Surrogate-model predictions

We ran surrogate r2SCAN+rVV10 on Os (0001) (P63/mmc)/Ti5Si3 (0001) (P63/mcm) and found that its work of separation is 5.43 J/m². We ran surrogate r2SCAN+rVV10 on Cmc21 Mg2PN3(100) on P63/mmc BaNiO3(10-10) and found that its work of separation is 1.17 J/m². When LiGa (111) (Fd-3m)/BN (111)B (F-43m) is calculated with surrogate r2SCAN+rVV10 (remark: this method failed a lab check: work of separation), the work of separation is 2.13 J/m². When P42/mnm MoO2(100) on P-421m AgYTe2(101) is calculated with surrogate r2SCAN+rVV10 (remark: this method failed a lab check: work of separation), the work of separation is 1.12 J/m².